| compound | space group | system | theory | remark | result |
|---|---|---|---|---|---|
| ordered LaGa0.5Al1.5 | Fmmm | - | ML-r2SCAN meta-GGA | - | shear modulus of elasticity 52 GPa |
| CaSnO3/PbHf0.5Ti0.5O3 on K0.5Ag0.5TaO3(001) | - | - | an ML model of a dielectric-dependent hybrid + spin-orbit coupling | this method failed a lab check | electron barrier from CaSnO3 into PbHf0.5Ti0.5O3 0.00 eV |
| ML SnS/NbS2 | - | - | ML-r2SCAN+rVV10 | - | unrelaxed interfacial cleavage energy 0.49 J/m2 |
| C12H12PbCl2N2O2 | P-1 | - | ML-r2SCAN+rVV10 | - | bulk modulus B0 16.0 GPa |
| VNbSrO6 | P2_12_12 | Au replacing Nb (Au_Nb) | an ML model of the study of a defect (r2SCAN, against HSE06's band edges, with one trapped carrier's self-interaction removed) | further charges may be stable | defect formation energy at mid-gap under the most favorable growth conditions 2.61 eV |
| crystalline Ir3Ni on an amorphous HfO2 substrate, interfacial oxygen 4.5 nm⁻² | - | - | ML-r2SCAN meta-GGA | a learned potential made the glass | work of separation with slabs frozen at the interface geometry 1.76 J/m2 |
| Al12Co4Y3 | P6_3/mmc | - | ML-r2SCAN meta-GGA | - | bulk modulus B0 117 GPa |
| In2BaAsSeS3 | P1 | - | ML-r2SCAN meta-GGA | - | optical permittivity ε_opt 6.61 |
| SmZn2Cu9 | P63/mmc | - | ML-r2SCAN meta-GGA | 4f levels left out | estimated band gap 0.00 eV |
| Zr3Al on an amorphous Al2O3 substrate | - | - | ML-r2SCAN meta-GGA | a learned potential made the glass | work of separation with slabs frozen at the interface geometry 2.86 J/m2 |
| IrZrGe2 | Cmcm | - | ML-r2SCAN meta-GGA | - | Drude plasma energy ħΩ_p 3.93 eV |
| R-3c InF3 (01-12) covered by R-3m LiRhO2 (10-14), fit 2 | - | - | ML-r2SCAN+rVV10 with HSE06 band edges | - | hole barrier from LiRhO2 into InF3 4.61 eV |
| AgLu2LiO4(001) surface | P2/m | - | ML-r2SCAN+rVV10 | - | ionisation energy 4.18 eV |
| PbSnO3/Ca0.5Pb0.5ZrO3 grown on SrTiO3(001) | - | - | an ML model of a dielectric-dependent hybrid + spin-orbit coupling | this method failed a lab check | electron barrier from PbSnO3 into Ca0.5Pb0.5ZrO3 1.76 eV |
| amorphous Hf51La39Mg10 oxide | - | - | ML-r2SCAN+rVV10 | a learned potential made the glass | energy of formation -3.69 eV/atom |
| Zn10Ti2Ge3O20 | I-42d | - | ML-r2SCAN meta-GGA | - | isotopically pure average lattice thermal conductivity at room temperature (r2SCAN, BTE) 7.1 W/mK |
| ordered MnSe0.5S0.5 | R3m | interstitial Se (Se_i) | ML-HSE06 hybrid DFT | further charges may be stable | (+/0) thermodynamic transition level above the valence band edge 0.38 eV |
| Zr7S9 | R3 | - | ML-r2SCAN+rVV10 | - | bulk modulus B0 101 GPa |
| Fe2NbSc3 | P4/mmm | - | ML-r2SCAN meta-GGA | - | bulk modulus B0 81 GPa |
| SrSi2O5 | Pnma | Vac_Sr migration, ion charge: 2, path: the easiest | ML-r2SCAN on a learned potential's paths | - | activation energy for migration 1.89 eV |
| ML GeS/Mg (10-10) | - | - | ML-r2SCAN+rVV10 with HSE06 band edges | this method failed a lab check | Schottky barrier to the conduction band 0.61 eV |
| CaIn7Sb8Pt | Cmcm | - | ML-r2SCAN+rVV10 | - | bulk modulus B0 49.4 GPa |
| GaPd5Ca2 | I4mm | - | ML-r2SCAN meta-GGA | - | Drude plasma energy ħΩ_p 3.49 eV |
| NiZn deposited on diamond (100) | - | - | ML-r2SCAN meta-GGA | - | specific interfacial energy 3.98 J/m2 |
| film of Imm2 Cu2SnTe3 (010) on R-3m Ca2AsI (0001) | - | - | ML-r2SCAN+rVV10 | this method failed a lab check | work of separation W_sep 0.18 J/m2 |
| SrZn7O8 | P3m1 | (11-20) surface | ML-r2SCAN meta-GGA | - | ionisation energy 5.27 eV |
| Zr2MnVAg3P2O3 | P-1 | - | ML-r2SCAN meta-GGA | - | ΔEf -1.55 eV/atom |
| Na6Hf3In4O8F18 | C2/m | - | ML-r2SCAN meta-GGA | - | effective hole mass 13.6 m₀ |
| TiYGe | R3 | one germanium and one titanium atom with their lattice sites swapped, charge: 0 | ML-r2SCAN meta-GGA | - | site-exchange energy for two neighboring atoms 2.36 eV |
| InScSrBr6 | I-4 | - | ML-r2SCAN+rVV10 | - | effective hole mass 1.99 m₀ |
| sodium metaaluminate | P6_3/mmc | migration of the O interstitial, path: the easiest | ML-HSE06 on a learned potential's paths | - | activation energy for migration 0.71 eV |
| Co2WS4 (2L) | - | - | ML-r2SCAN+rVV10 | this method failed a lab check | ideal work of separation 0.344 J/m2 |